Machine-learning estimates, not calculations

c-silicon, defect pair of a Fe interstitial and the Si self-interstitial; ML-DFT-HSE06; E_bind (energy cost of separating the pair) for Feᵢ× + Siᵢ× → (Feᵢ-Siᵢ)× 1.55 eV
α-alumina (space group R3̄c, No. 167), defect pair of a H interstitial and a N interstitial; ML-predicted DFT-HSE06 (remark: shallow levels aren't counted); (2+/1+) defect level above the top of the valence band 2.27 eV
4H-silicon carbide (space group P6₃mc, No. 186), defect pair of Ag at the Si position and a Cr interstitial; estimated DFT-HSE06; E_bind (energy cost of separating the pair) for Ag_{Si}′′′ + Crᵢ• → (Ag_{Si}-Crᵢ)′′ 2.37 eV
InGaZnO₄ (IGZO) (space group P2/m, No. 10), defect pair of Mg at the Ga position and Na at the Zn position, long-range-ordered alloy; ML-estimated DFT-HSE06 (remark: shallow levels aren't counted); (0/1-) defect level above the top of the valence band 0.52 eV
ferroelectric orthorhombic hafnium oxide, defect pair of F at the O position and Lu at the Hf position; surrogate DFT-HSE06; E_bind (energy cost of separating the pair) for F_{O}• + Lu_{Hf}× → (F_{O}-Lu_{Hf})• 0.24 eV
beta-gallium oxide, defect pair of Ta at the Ga position and a Cr interstitial; surrogate DFT-HSE06 (remark: shallow levels aren't counted); (5+/4+) defect level below the bottom of the conduction band 3.28 eV
wurtzite AlN (space group P63mc), Ga on Al's site next to interstitial Ni; ML-DFT-HSE06; E_bind (energy cost of separating the pair) for Ga_{Al}× + Niᵢ′ → (Ga_{Al}-Niᵢ)′ 0.26 eV
wurtzite zinc oxide, defect pair of Fe at the Zn position and Sn at the Zn position; surrogate DFT-HSE06; E_bind (energy cost of separating the pair) for Fe_{Zn}• + Sn_{Zn}•• → (Fe_{Zn}-Sn_{Zn})••• -0.77 eV